Properties predicted by machine learning

- SiClF3 (space group Cmce), (001) surface: ML-r2SCAN+rVV10 VBM depth below vacuum 8.7 eV